Neural-network predictions for real and hypothetical materials (not simulated directly).

GdZr7O15F (Cm), (010) face, from the bulk band edges
functional: ML-r2SCAN meta-GGA
ionization potential: 6.8 eV

Ni3In/amorphous ZrO2
functional: ML-r2SCAN meta-GGA
remark: a learned potential made the glass; this method failed a lab check
effective work function: 4.1 eV

lanthanum protactinium oxide (La3PaO7) (Cmcm), (110) face, from the bulk band edges
functional: ML-HSE06 hybrid DFT
ionization potential: 5.3 eV

Sb2Ta (P4/nmm)
functional: ML-r2SCAN meta-GGA
bulk elastic modulus: 107 GPa

cubic Mg3P2(110) covered by cubic LaPd3(110)
functional: ML-r2SCAN+rVV10 with HSE06 band edges
remark: this method failed a lab check
n-SBH: 0.7 eV

Ba2CdSi2O7 (P-421m), (101) surface
functional: an ML model of the study of adsorption in HSE06 (starting from r2SCAN's structures)
hybrid-DFT (HSE06) adsorption energy for *H: 0.4 eV

strontium lead selenide (SrPb5Se6) (C2/m), selenium vacancy
functional: ML-HSE06 hybrid DFT
remark: further charges may be stable
donor level (+/0) above Ev: 1.0 eV

HfPdAl6 intermetallic (P4/mmm), (112) face
functional: ML-DFT (PBEsol)
workfunction: 4.4 eV